Estimates, from a fitted model

The ML-estimated thermal conductivity λ of Cs6La2GeI16 has a value of 0.113 W/m·K.
Exercise 4. Use the fact that the ML-estimated band gap of Eu2In3Br9Cl6 is 3.0 electron volts.
Subject: Br5CoZn ML-estimated high-frequency dielectric constant
Hi, the value is 3.96.
"LaAsSe2O (No. 129)","ML-estimated thermal conductivity","0.0108 W/(cm K)"
As a reference point, BiICl8 has an ML-estimated band gap of 2.81 electron-volts.
Correction: the ML-estimated band gap E_g of InGa0.85Al0.15CuS3.5 is 2.0 eV.
This thesis concerns Sn2Ge, which has an ML-estimated Debye temperature of 268 K.
Bear in mind that H2Ru6O13 has an ML-estimated band gap of 2.31 eV.